Predictions of a model fitted to DFT for materials that may not exist:

ML-DFT-HSE06 gives the (001) surface of CaSc2S4 [Pnma] (from the bulk band edges) an ionization energy of 6.35 eV. ML-r²SCAN with HSE06's shift gives a-Ta0.86Al0.14O2.36 (remark: a learned potential made the glass; this method failed a lab check) an estimated Tauc gap of 4.72 eV. ML-r²SCAN+rVV10 gives the Zn–S antisite pair in ZnP2S3 [P21/c] (charge: 0) an energy to exchange two nearby atoms of 3.19 eV. ML-DFT-r2SCAN gives Ti2Al6Ga3Pt4Rh [R3m] a shear modulus of 59 GPa. an ML model of a learned potential predicts that a-Se0.72S0.14Ga0.08As0.06 has a density of 3.93 g/cm³. ML-r²SCAN+rVV10 with HSE06 band edges predicts that P42/nmc HfO2(100) on I-42d AgInS2(110) has a valence offset (film less substrate) of -2.37 eV. ML-r²SCAN+rVV10 gives Sc2RhP [Cmcm] a shear modulus of 53 GPa. ML-DFT-r2SCAN predicts that In2O2F3 [C2/c] (remark: without LO-TO splitting) has a top optical phonon of 866 cm-1. ML-r²SCAN+rVV10, averaged at 300 K predicts that HfZr2TiO8 [Cmm2] has a mean hole mass of 2.08 mₑ. ML-r²SCANh predicts that BaSrTi2O6 [P4/mmm] has an electronic permittivity of 5.48. ML-DFT-r2SCAN gives a largely disordered Cd/HfO2 gate stack (remark: a learned potential made the glass; this method failed a lab check) an effective work function of 3.93 eV. ML-r²SCAN+rVV10 with HSE06 band edges gives a SrZn2P2(0001) (P-3m1)/Si2N2O(110) (Cmc21) stack a valence offset (film less substrate) of 1.86 eV.